Surrogate-model predictions

With estimated r2SCAN+rVV10, we obtain for Cu3Au(111) on top of tugarinovite-structured MoO2(100) (remark: this method has passed no lab check, and failed one on pairs that react) a separation work of 1.65 J m⁻². Calculations on C15 PrMg2(100) on top of cubic TiNiSn(100) with estimated r2SCAN+rVV10 (remark: this method failed a lab check: work of separation) yield an ideal work of separation (W_sep) of 2.61 J m⁻². With estimated r2SCAN+rVV10, we obtain for CsCl-type PrCd(100) on top of cubic ZrB12(111) an ideal work of separation (W_sep) of 3.98 J m⁻². With estimated r2SCAN+rVV10, we obtain for P6/mmm ZrB2(10-11) on R-3 BaSnF6(01-12) (remark: this method failed a lab check: work of separation) an ideal work of separation (W_sep) of 1.54 J m⁻². Calculations on Imma Zn2SnO4(100) [spinel (110)] on F-43m GaSb(110) with estimated r2SCAN+rVV10 yield an ideal work of separation (W_sep) of 1.28 J m⁻². Calculations on Pnma GeSe(001) on R-3c LaAlO3(10-14) with estimated r2SCAN+rVV10 yield an ideal work of separation (W_sep) of 0.67 J m⁻². With estimated r2SCAN+rVV10, we obtain for P-6m2 WC(10-11) on P4/nmm BiOBr(001) (remark: this method failed a lab check: work of separation) an ideal work of separation (W_sep) of 0.91 J m⁻². With estimated r2SCAN+rVV10, we obtain for body-centered tetragonal In(101) on top of orthorhombic RuGa2(111) (remark: this method failed a lab check: work of separation) an ideal work of separation (W_sep) of 1.57 J m⁻².